# Predictions of a model fitted to DFT for materials that may not exist (not first-principles results)

NbCr2/O-terminated diamond(111) metal-semiconductor junction / ML-r2SCAN / interface energy -4.70 J/m²
MgAl2Se4 (space group Pnma), interstitial Mg, in the growth that favours it most / ML-r²SCAN with HSE06 band edges (remark: further charges may be stable) / formation energy with Fermi level in mid gap 1.27 eV
Bi10Fe8O27 (space group No. 8) / ML-r²SCAN+U / bulk modulus 77 GPa
CuPd(110) on NiGe(210) (MnP structure) / ML-r²SCAN+rVV10 (remark: this method failed a lab check) / work of separation 2.91 J/m²
Na2Mg5Al4P8 (space group P1), at 300 K / ML-r2SCAN / isotopically pure lattice thermal conductivity 2.41 W/(m K)
Pm-3m Sr3SnO(110) on C2/c ZnSiO3(110) / ML-r²SCAN+rVV10 with HSE06 band edges (remark: this method failed a lab check) / electron barrier 0.86 eV
V12Ga10GeOs3Pt2 (space group No. 51), (2 0 1)-oriented surface / ML-PBEsol / work function 4.58 eV
amorphous Al0.49Si0.31Sr0.2O1.55 / an ML model of a learned potential / density 3.01 g/cm³
MnFeSi2Ru2 (space group No. 12), (1 0 1)-oriented surface / ML-r2SCAN / surface energy 1.98 J/m²
CaAu2In (space group No. 225) / ML-PBEsol / shear modulus 18.6 GPa
ZrO2–Cu3Al interface, with 7 interfacial O atoms per nm² / ML-r2SCAN (remark: a learned potential made the glass) / unrelaxed work of separation 3.97 J/m²
amorphous Si0.67P0.23O0.1 (density 2.314 g/cm³) / ML-r²SCAN+rVV10 (remark: a learned potential made the glass) / Young's modulus 99 GPa
NaAgFe2S4 (space group No. 7), F_S / ML-HSE06 (remark: further charges may be stable) / transition level above valence band (+1/0) 1.37 eV
MgAl2Te4 (space group No. 55) / ML-r²SCAN and r²SCAN+rVV10 / electronic permittivity 6.98
SrTiWO6 (space group No. 149), (11-20)-oriented surface, from the bulk band edges / ML-HSE06 / ionization energy 8.46 eV
CsAsF4 (space group No. 13) / ML-r²SCAN+U / bulk modulus 16.0 GPa